Estimated by a model fitted to DFT

formula, symmetry, case, functional, remark, result
h-BN, P63/mmc, one N atom in place of a host B atom paired with the Se-on-N substitution at nearest-neighbour distance, estimated HSE06, shallow levels aren't counted, "0/-1 level, VBM-referenced 4.57 eV"
4H-SiC, P63mc, gallium atom occupying a silicon site paired with a N_i interstitial, ML-estimated HSE06, shallow levels aren't counted, transition level above valence band (0/-1) 1.75 eV
molybdenite (MoS2), P63/mmc, complex of indium substituting for molybdenum and substitutional strontium on the molybdenum sublattice, ML-HSE06, shallow levels aren't counted, energy of the 0/-1 transition above the valence band top 0.15 eV
monoclinic ZrO2, -, nearest-neighbour configuration of a single Be atom replacing Zr and the F_i defect, surrogate HSE06, shallow levels aren't counted, transition level above valence band (-1/-3) 2.29 eV
beta-Ga2O3, -, lithium at a gallium site paired with a sodium atom at an interstitial site, ML-estimated HSE06, shallow levels aren't counted, E(+2/+1) − E_VBM 0.61 eV
polar orthorhombic HfO2, Pca21, "S at an O site paired with an extra, interstitial Be atom", ML-estimated HSE06, shallow levels aren't counted, energy of the 0/-2 transition above the valence band top 5.41 eV
wurtzite GaN, -, As-on-N substitution as a nearest neighbour of a single Co interstitial, surrogate HSE06, shallow levels aren't counted, ε(+2/+1) − E_V 1.43 eV
hexagonal La2O3, -, complex of calcium on the lanthanum site and a lanthanum interstitial, ML-HSE06, shallow levels aren't counted, transition level for +2/+1 relative to the VBM 4.49 eV
bixbyite In2O3, -, O vacancy paired with a C atom at an interstitial site, estimated HSE06, shallow levels aren't counted, transition level above valence band (+4/+2) 1.46 eV
bulk 2H-WS2, -, "complex of a Mo atom occupying a W site and an extra, interstitial Ni atom", ML-HSE06, shallow levels aren't counted, ε(+1/0) referenced to the valence band edge 0.65 eV
cubic CaF2, -, C on Ca's site next to O on F's site, ML-predicted HSE06, shallow levels aren't counted, thermodynamic -1/-3 level above the valence band 7.4 eV
HfZrO4, Pc, "1NN complex of the B-on-Hf substitution with As occupying one Hf site, an ordered alloy", surrogate HSE06, shallow levels aren't counted, transition level above valence band (0/-2) 3.56 eV
"hafnon, HfSiO4", -, nearest-neighbour configuration of the Mg_Si substitutional defect and a single Si atom replacing Hf, surrogate HSE06, shallow levels aren't counted, thermodynamic charge transition level (-2/-3) from the valence band 6.05 eV
alpha-quartz SiO2, -, Na on the Si sublattice with one Ca atom in place of a host Si atom as its nearest neighbour, ML-HSE06, shallow levels aren't counted, ε(-4/-5) − E_V 5.2 eV
zinc-blende SiGe, -, "O atom at an interstitial site beside a Cr atom at an interstitial site, an ordered alloy", ML-HSE06, shallow levels aren't counted, transition level above valence band (+1/0) 0.78 eV
corundum (Al2O3), -, "complex of an In atom occupying an Al site and an extra, interstitial C atom", ML-predicted HSE06, shallow levels aren't counted, transition level above valence band (-1/-2) 5.49 eV